Predictions of a model fitted to DFT for real and hypothetical materials (not first-principles results)

the a-Nd0.6Zr0.4O1.7/GaN interface was studied in ML-r²SCAN with hybrid band edges (remark: a learned potential made the glass; this method failed a lab check; 4f levels left out), where its electron barrier equals 1.56 eV. A (11-20) slab of rhombohedral Ni7Pd(LaO3)6 (R-3) (from the bulk band edges) was studied in ML-DFT-HSE06, where its ionization energy equals 5.50 eV. Within ML-r²SCAN+U+rVV10, Ti3TeIBr6 (P3m1) is found to have a mean electron effective mass of 4.7 m_e. cubic ScN(100) deposited on trigonal CaMg2N2(0001) was studied in ML-r²SCAN+rVV10 (remark: this method failed a lab check), where its work of separation equals 1.13 J/m².